ML estimates for possibly hypothetical materials (not first-principles results):

At the ML-r2SCAN meta-GGA level, the (0001) Zr₂Sc₆NaN₉ surface (P6₃/mmc, hexagonal) shows a surface energy σ of 1.19 J/m^2. According to ML-r2SCAN+rVV10 with HSE06 band edges, Pna21 BeSiN2(010) on P-1 Ca2V2O7(101) has a valence band offset of BeSiN₂ with respect to Ca₂V₂O₇ of 1.35 eV. According to ML-r2SCAN meta-GGA, MnMgB₁₄ (Imma, orthorhombic) has a shear modulus of elasticity of 181 GPa. At the ML-r2SCAN+rVV10 level, PtP₄F₁₂ (I4̄3m, cubic) shows a hole effective mass of 6.8 m_e.